Estimated by a model fitted to DFT

With surrogate r2SCAN+rVV10, we obtain for BaTe2(101) with a Sn(110) overlayer (remark: this method failed a lab check: work of separation) a work of separation of 0.79 J m-2.
Calculations on a Ce(111)/cubic perovskite-type KMgF3(110) stack with surrogate r2SCAN+rVV10 (remark: this method failed a lab check: a work of adhesion's change between two substrates) yield a work of separation of 0.83 J m-2.